ML estimates for possibly hypothetical materials (not first-principles results).

According to ML-DFT (r2SCAN), Hf1 Mg2 Pt3 Ti1 (P-3m1, no. 164) has a predicted band gap of 0.00 eV.
According to ML-r2SCAN and r2SCAN+rVV10, ordered Zn<sub>0.5</sub>Mg<sub>0.5</sub>Te (Pbcn, no. 60) has an electronic permittivity of 6.02.
At the ML-r2SCAN+rVV10 with HSE06 band edges level, the ML SnS<sub>2</sub>/Co(10-10) interface (remark: this method failed a lab check) shows an electron barrier of 0.72 eV.
At the ML model of a learned potential level, a-Si<sub>0.77</sub>La<sub>0.23</sub>O<sub>1.89</sub> shows a density of 3.17 g/cm³.
According to an ML model of a dielectric-dependent hybrid + spin-orbit coupling, the β-Ga<sub>2</sub>O<sub>3</sub>/β-AlGaO<sub>3</sub> heterojunction, (010) orientation, at the in-plane lattice constant of β-Al<sub>1.25</sub>Ga<sub>0.75</sub>O<sub>3</sub> (remark: this method failed a lab check) has a hole barrier from the first layer into the second of 0.02 eV.
According to ML-r2SCAN+rVV10, P-62m Pd2Si(0001) on P63/mmc MoS2(0001), fit 2 (remark: this method failed a lab check) has a work of separation of 0.96 J/m².
At the ML-r2SCAN and r2SCAN+rVV10 level, Au5 Cl3 F30 Rh2 (P2<sub>1</sub>, no. 4) shows a static permittivity of 4.66.
According to ML-DFT (r2SCAN), Y(OH)2I (P63mc) has an electronic permittivity of 3.84.
According to ML-r2SCAN+rVV10 with HSE06 band edges, a Sb-on-S substitution in CdS (cadmium monosulfide) (P6<sub>3</sub>mc, no. 186) (in the growth limit that most favours this defect) (remark: further charges may be stable) has a formation energy with Fermi level in mid gap of 1.53 eV.
According to ML-r2SCAN+rVV10 with HSE06 band edges, cuprite Cu<sub>2</sub>O(110) grown on cubic AlSb(110) has a valence offset (film less substrate) of -0.73 eV.
At the ML-r2SCAN+rVV10 with HSE06 band edges level, the ML MoSSe (Se side down)/Pb(111) interface (remark: this method failed a lab check) shows an electron barrier of 0.60 eV.
At the ML-r2SCAN+rVV10 level, melt-quenched amorphous HfO2-TiO2-Al2O3 (39.8 mol% TiO2 and 13.6 mol% Al2O3, balance HfO2) (remark: a learned potential made the glass) shows a Young's modulus of 142 GPa.
According to ML-r2SCAN+rVV10 with HSE06 band edges, cubic Ar(111) grown on tetragonal BaTiO<sub>3</sub>(210) has a valence offset (film less substrate) of -5.11 eV.
According to ML-r2SCAN+rVV10, the (0001) surface of CePbI (P-3m1) has a work function of 4.34 eV.
At the ML-DFT (r2SCAN) level, the crystalline NbTa/a-ZrO<sub>2</sub> interface, with 7 O/nm² at the interface (remark: a learned potential made the glass) shows a unrelaxed work of separation of 2.77 J/m².
According to ML-r2SCAN+D3, a-Te<sub>0.37</sub>La<sub>0.26</sub>Sb<sub>0.21</sub>Se<sub>0.16</sub> (remark: a learned potential made the glass) has a formation energy of -0.83 eV/atom.
According to ML-DFT (r2SCAN), Co2 Fe3 Th1 (P6/mmm, no. 191) has a bulk modulus of 138 GPa.
At the ML-r2SCAN+rVV10 with HSE06 band edges level, Pb(111) on CaF2(110) (fluorite structure) shows an electron barrier of 4.30 eV.
According to ML-hybrid DFT (HSE06), a B-on-Si substitution in Sr<sub>2</sub>Si (distrontium silicide) (Pnma, no. 62) (remark: further charges may be stable) has a transition level above valence band (0/-1) of 0.69 eV.
At the ML-r2SCAN+rVV10 with HSE06 band edges level, the interface between AgMg(110) and ZrO<sub>2</sub>(−111) (baddeleyite type) shows an electron barrier of 0.99 eV.
At the ML-DFT (r2SCAN) level, a solid solution of tellurium in cobalt at a temperature of 400 K shows a free energy of segregation to grain boundaries of -0.88 eV.
At the ML-DFT (r2SCAN) level, SrPd6SiS3 (P-6m2) shows a plasma frequency of 2.65 eV.
At the ML-HSE06 + spin-orbit coupling level, Si0.28125Ge0.71875/Hg0.25Mg0.75S on Ge(110) (remark: this method failed a lab check) shows a hole barrier from the first layer into the second of 2.16 eV.
According to ML-HSE06 + spin-orbit coupling, the Hg<sub>0.125</sub>Zn<sub>0.6875</sub>Cd<sub>0.1875</sub>S/Al<sub>0.9375</sub>Ga<sub>0.0625</sub>As<sub>0.8125</sub>Sb<sub>0.1875</sub> heterojunction, (110) orientation, at the in-plane lattice constant of GaAs (remark: this method failed a lab check) has an electron barrier from the first layer into the second of 0.46 eV.
At the ML-r2SCAN+U and HSE06 level, C1 Fe2 O12 Pd2 Sn1 Te2 (R-3m, no. 166) shows a static permittivity of 11.5.
According to ML-DFT (r2SCAN), the (10-1) surface of Ba2InV3O11 (P21/c) (from the bulk band edges) has an ionization potential of 7.39 eV.
According to ML-DFT (r2SCAN), LiNaV2O4F4 (P2/c) has an energy of formation of -2.83 eV per atom.
According to ML-DFT (r2SCAN), the Cr5 Ir2(20-1) surface (C2/c, no. 15) has a work function of 4.24 eV.
At the ML-r2SCAN+rVV10 level, Pm-3m SrTiO3(110) on Pca21 CoAsS(100), fit 2 (remark: this method failed a lab check) shows a work of separation of 0.94 J/m².
At the ML-r2SCAN+rVV10 level, a-Si<sub>0.67</sub>Mg<sub>0.21</sub>Al<sub>0.12</sub>O<sub>1.73</sub> (remark: a learned potential made the glass) shows a formation energy of -2.99 eV/atom.
At the ML-r2SCAN+rVV10 with HSE06 band edges level, P63/mmc NbSe2(0001) on Pm-3m KMgF3(100), fit 2 (remark: this method failed a lab check) shows an electron barrier of 5.58 eV.
At the ML-DFT (r2SCAN) level, Ge3 In2 S2 (R-3m, no. 166) shows a predicted band gap of 0.00 eV.